Machine-learning estimates, not calculations

{"compound": "rosiaite-type PbSb2O6(11-20) covered by AuCu3-type TmIn3(111)", "method": "ML-estimated r2SCAN+rVV10", "remark": "this method failed a lab check: work of separation", "W_sep [J/m2]": 2.31}
{"compound": "R3m InSe(0001) on F-43m LiZnN(110)", "method": "ML-estimated r2SCAN+rVV10", "W_sep [J/m2]": 0.4}
{"compound": "Cmcm CrB(021) on I4/mcm KN3(112)", "method": "ML-estimated r2SCAN+rVV10", "remark": "this method failed a lab check: work of separation", "W_sep [J/m2]": 0.51}
{"compound": "tetragonal YPO4(100) covered by zircon-type TbPO4(100)", "method": "ML-estimated r2SCAN+rVV10", "W_sep [J/m2]": 1.86}